At the ML-r2SCAN+U and HSE06 level, Co4 F23 La1 Sb4 [C2/c] shows an electronic permittivity of 2.50.